{"formula": "ordered Hf0.5Zr4.5Ag (100) surface", "sg": "No. 38", "xc": "ML-DFT-r2SCAN", "r²SCAN adsorption energy of NH3 [eV]": -1.29}
{"formula": "Ca2TiIr4Si3 (100) surface", "sg": "No. 115", "xc": "an ML model of the study of adsorption in HSE06 (starting from r²SCAN+rVV10's structures)", "HSE06 adsorption energy of CO [eV]": -2.31}
{"formula": "LuGa2 (110) surface", "sg": "No. 74", "xc": "ML-RPBE", "ΔE_ads(OH) at the RPBE level [eV]": -1.31}
{"formula": "ordered MgTe0.2S0.8 (001) surface", "sg": "No. 139", "xc": "an ML model of the study of adsorption in HSE06+D4 (starting from r²SCAN+rVV10's structures)", "adsorption energy E_ads of CO calculated using HSE06 with the D4 dispersion correction [eV]": -0.46}
{"formula": "SrSc3GaS3 (100) surface", "sg": "No. 221", "xc": "ML-RPBE", "nitrogen adsorption energy calculated with the RPBE functional [eV]": -0.46}
{"formula": "Li3O (101) surface", "sg": "No. 11", "xc": "an ML model of the study of adsorption in HSE06 (starting from r²SCAN's structures)", "HSE06 adsorption energy of CO [eV]": -0.89}
{"formula": "ordered Sr0.5Ca0.5Cu (111) surface", "sg": "No. 51", "xc": "ML-RPBE", "hydrogen adsorption energy calculated with the RPBE functional [eV]": -0.40}
{"formula": "ScAlO3 (010) surface", "sg": "No. 33", "xc": "an ML model of the study of adsorption in HSE06+D4 (starting from r²SCAN's structures)", "HSE06+D4 adsorption energy of hydrogen [eV]": 0.42}
{"formula": "UPtLa (100) surface", "sg": "No. 62", "xc": "an ML model of the study of adsorption in HSE06+D4 (starting from r²SCAN+rVV10's structures)", "adsorption energy E_ads of CO calculated using HSE06 with the D4 dispersion correction [eV]": -2.35}
{"formula": "V4Rh4S15 (0001) surface", "sg": "No. 164", "xc": "an ML model of the study of adsorption in HSE06+D4 (starting from r²SCAN+rVV10's structures)", "HSE06+D4 adsorption energy of hydrogen [eV]": -0.54}
{"formula": "Sc2TiGe3Pd6 (110) surface", "sg": "No. 123", "xc": "ML-RPBE", "ΔE_ads(CO) at the RPBE level [eV]": -1.19}
{"formula": "Rh2CuSi (331) surface", "sg": "No. 225", "xc": "an ML model of the study of adsorption in HSE06 (starting from r²SCAN's structures)", "HSE06 adsorption energy of CO [eV]": -1.98}
{"formula": "Au2Cd3 (01-11) surface", "sg": "No. 164", "xc": "ML-RPBE", "hydrogen adsorption energy calculated with the RPBE functional [eV]": 0.44}
{"formula": "TiRh8Sn2 (011) surface", "sg": "No. 71", "xc": "ML-DFT-r2SCAN", "r²SCAN adsorption energy of CO [eV]": -2.40}
{"formula": "Tb7Ti6Si7GeAs7", "sg": "P4/nmm", "case": "(101) surface", "xc": "ML-RPBE", "hydrogen adsorption energy calculated with the RPBE functional [eV]": -0.54}
{"formula": "SeTaMg", "sg": "P4/mmm", "case": "(110) surface", "xc": "ML-RPBE", "hydrogen adsorption energy calculated with the RPBE functional [eV]": -0.56}
{"formula": "CaNiSnO4", "sg": "Imma", "case": "(110) surface", "xc": "ML-RPBE", "nitrogen adsorption energy calculated with the RPBE functional [eV]": 2.34}
{"formula": "Pt3Sc (110) surface", "sg": "No. 12", "xc": "ML-RPBE", "nitrogen adsorption energy calculated with the RPBE functional [eV]": 0.33}
{"formula": "CaHf6Cu4O4 (001) surface", "sg": "No. 47", "xc": "ML-RPBE", "carbon adsorption energy calculated with the RPBE functional [eV]": 3.11}
{"formula": "NbPdTe2 (0001) surface", "sg": "No. 147", "xc": "ML-DFT-r2SCAN", "r²SCAN adsorption energy of CH3 [eV]": 1.02}
{"formula": "Mg2V2O7 (110) surface", "sg": "No. 12", "xc": "ML-DFT-r2SCAN", "r²SCAN adsorption energy of H2O [eV]": -0.91}
{"formula": "In2(TeO3)3", "sg": "Pnma", "case": "(100) surface", "xc": "ML-DFT-r2SCAN", "r²SCAN adsorption energy of CO [eV]": -0.46}
{"formula": "FeCu3Ru4Te12 (100) surface", "sg": "No. 204", "xc": "an ML model of the study of adsorption in HSE06 (starting from r²SCAN's structures)", "H adsorption energy (HSE06) [eV]": -0.31}
{"formula": "AgRu2S6 (10-10) surface", "sg": "No. 150", "xc": "ML-DFT-r2SCAN", "r²SCAN adsorption energy of OOH [eV]": 3.75}